# Learned estimates of DFT results for real and hypothetical materials (not calculations)

We ran ML-r2SCAN+rVV10 with HSE06 band edges on the V(Tl) defect in orthorhombic NaTlS3 in No. 36 (remark: further charges may be stable) and found that its (-1/0) charge transition level above the VBM is 0.30 eV.
We ran ML-r2SCAN with HSE06 band edges on Re on Ti's site in Ti2ReO6 in P21/c (remark: further charges may be stable) and found that its (-1/0) charge transition level above the VBM is 1.63 eV.
When triclinic Ga2B in No. 1 is calculated with ML-r²SCAN, the modulus of rigidity (G) is 47.5 GPa.
When tetragonal Rb8Sn2Te7S in No. 137 is calculated with ML-HSE06, the estimated VBM–CBM gap is 2.06 eV.
When the (10-10) trigonal Pb2Bi2Se5 surface in No. 164 (from the bulk band edges) is calculated with ML-r²SCAN, the VBM depth below vacuum is 5.07 eV.
We ran ML-r2SCAN+rVV10 with HSE06 band edges on I-42m Cu2CdSiTe4(103) on P63/mmc MoSe2(0001), fit 2 and found that its ΔEv (Cu2CdSiTe4 relative to MoSe2) is 0.59 eV.
We ran ML-r2SCAN+rVV10 on hexagonal Cs3K3Te2Se4 in No. 189 and found that its hole effective mass mh* is 2.01 m0.
We ran an ML model of a learned potential on amorphous Si74Y26 oxynitride with 12% N and found that its volumetric mass density is 3.13 g/cm3.
When Sc3Si5/c-BN (001) is calculated with ML-r2SCAN with HSE06 band edges (remark: this method failed a lab check), the ΦBn is 3.20 eV.
We ran ML-r2SCAN+rVV10 on the (001) orthorhombic Al5Sb3Se3 surface in No. 25 and found that its E_surf is 0.64 J m-2.
When the (132) tetragonal Mg2CdZnTe4 surface in No. 82 (from the bulk band edges) is calculated with ML-r2SCAN+rVV10, the VBM depth below vacuum is 5.85 eV.
When amorphous Ta40B30Si30 oxide is calculated with ML-r2SCAN+rVV10 (remark: a learned potential made the glass), the volumetric mass density is 4.51 g/cm3.
When tetragonal Rh2ZnGe in No. 139 is calculated with ML-r²SCAN, the Drude plasma frequency is 5.86 eV.
When trigonal AgScSe2 (10-12) grown on tetragonal PbTiO3 (100) is calculated with ML-r2SCAN+rVV10 (remark: this method failed a lab check), the separation work is 1.10 J m-2.
We ran ML-r2SCAN+rVV10 on C16H14O2S in P-1 and found that its modulus of rigidity (G) is 5.1 GPa.
We ran ML-r2SCAN+rVV10 on monoclinic Sn13H10N4S in No. 15 and found that its hole effective mass mh* is 0.95 m0.
When hexagonal WPd3 in No. 187 is calculated with ML-r2SCAN+rVV10, the compression modulus is 239 GPa.
We ran ML-r2SCAN+rVV10 on monoclinic As2Te3 (100) grown on tetragonal Mn3Ga (001) (remark: this method failed a lab check) and found that its separation work is 2.10 J m-2.
When triclinic CaZn2Ga4O10 in No. 1 is calculated with ML-GW (G₀W₀@r2SCAN), the estimated VBM–CBM gap is 4.52 eV.
When hexagonal La2Ag12Ga7 in No. 174 is calculated with ML-r²SCAN, the estimated VBM–CBM gap is 0.00 eV.
When La3PS2 in C2/c is calculated with ML-r2SCAN+rVV10, the Drude plasma frequency is 4.49 eV.
When W(110) on ZnO(10−10) (wurtzite structure) is calculated with ML-r2SCAN+rVV10 with HSE06 band edges, the ΦBn is -0.18 eV.
We ran ML-r²SCAN on a dilute Ta solute in Mn in Fm-3m and found that its solution energy referenced to the solute's elemental chemical potential is -0.03 eV.
We ran ML-r2SCAN+U on the (130) orthorhombic MgFeF4 surface in No. 65 and found that its E_surf is 0.66 J m-2.
When the β-Al0.75Ga1.25O3–β-Al1.25Ga0.75O3 heterointerface, coherently strained to (010)-oriented β-Al0.5Ga1.5O3 is calculated with an ML model of a dielectric-dependent hybrid + SOC (remark: this method failed a lab check), the ΔEc (β-Al1.25Ga0.75O3 relative to β-Al0.75Ga1.25O3) is 0.53 eV.
When monolayer ZrSe3 on CoSi2(111) is calculated with ML-r2SCAN+rVV10, the work of adhesion W_adh for rigid separation is 0.87 J m-2.
We ran ML-r2SCAN+rVV10 on a-Pb-Nb-O (cation ratio Pb:Nb = 50:50) (remark: a learned potential made the glass) and found that its volumetric mass density is 6.41 g/cm3.
We ran ML-r2SCAN+rVV10 on hexagonal CsAs4O6I in No. 191 and found that its hole effective mass mh* is 0.92 m0.
We ran ML-r2SCAN+rVV10 on Cd (0001) on top of ScB2 (10−11) (remark: this method failed a lab check) and found that its ideal work of separation (W_sep) is 1.64 J m-2.
We ran ML-r²SCAN on cubic K2NaCrH6 in No. 225 and found that its εs is 6.8.
We ran ML-r²SCAN on Ni/AlN (000-1) and found that its interface energy E_int is 2.61 J m-2.
When scandium-yttrium amorphous alloy (66 at.% Sc and 34 at.% Y) is calculated with ML-r²SCAN (remark: a learned potential made the glass), the formation energy per atom is 0.11 eV atom⁻¹.